| Crystal | Symmetry | System | Functional | Remark | Result |
|---|---|---|---|---|---|
| glassy tantalum bismuth silicon oxide (Bi/(Ta+Bi+Si) = 0.11, Si/(Ta+Bi+Si) = 0.05) | - | - | ML-r2SCAN | a learned potential made the glass | ε(0) 18.9 |
| orthorhombic Y2Bi4SiSe5 | Cmmm | (001) facet | ML-r2SCAN | - | E_surf 0.12 J/m² |